Surrogate-model predictions for possibly hypothetical materials

Task: estimate the ML-r²SCAN+rVV10 result for C2H10Br2N4OCd2 (P2/c, #13).
Answer: elastic tensor component C66 5.9 GPa

Q: What does ML-r2SCAN give for Y2NiIn (Fm-3m, #225)?
A: The figure of merit ρ0λ is 14.9 ×10⁻¹⁶ Ω m².

Q: What does ML-r2SCAN give for Nb2VGaN2O6 (P-62c, #190)?
A: The electron effective mass in the ab plane is 1.58 m₀.

Q: What does ML-HSE06 give for GaF2 (P42/mnm)?
A: The predicted minimum vertical gap between the valence and conduction bands is 4.88 eV.

Task: estimate the ML-r2SCAN result for Mn4AlIn7Ge4 (R32, #155).
Answer: absolute value of the spin polarization at EF 1.0 %

Task: estimate the ML-r2SCAN result for ZrLa2Ag3 (P4/mmm, #123).
Answer: elastic tensor component C33 92 GPa

Task: estimate the ML-r2SCAN result for LaCr5Si4Ni9W (Pmm2, #25).
Answer: width of the hyperbolic frequency range 0.000 eV

Task: estimate the ML-r2SCAN result for Zr2ZnFeIr2Os (Pmm2, #25).
Answer: maximum local magnetic moment 2.88 Bohr magnetons

Task: estimate the ML-r2SCAN result for Zr2NbZn (P4/mmm, #123).
Answer: figure of merit ρ0λ 9.2 ×10⁻¹⁶ Ω m²

Task: estimate the ML-r2SCAN result for Tl2SeI2Br4 (I4/m, #87).
Answer: r2SCAN gap without SOC 1.57 eV

Q: What does ML-HSE06+SOC give for an In0.75Ga0.25As0.875P0.125/AlSb0.5As0.5 heterostructure, coherently strained to (001)-oriented In0.4375Ga0.5625As?
A: The predicted band gap of In0.75Ga0.25As0.875P0.125 is 0.58 eV.

Q: What does ML-r²SCAN and HSE06 give for CaTlF5 (C2/c, #15)?
A: The optical polarizability is 8.0 Å³ per formula unit.

Q: What does ML-r²SCAN+rVV10 give for KHf2SbS6 (C2/m, #12)?
A: The mh* (DOS) is 3.80 m₀.

Q: What does ML-r2SCAN give for Sr3Gd9SnBi6O9 (R3m, #160)?
A: The cohesive energy of the solid is 5.46 eV/atom.

Task: estimate the ML-r2SCAN result for a neutral Sr vacancy in Sr4ScSe6 (R-3c) (Sr-rich).
Answer: change in total magnetization -0.08 Bohr magnetons

Q: What does ML-r2SCAN give for RbMo3O3 (P63/m)?
A: The ε′(633 nm) is 12.0.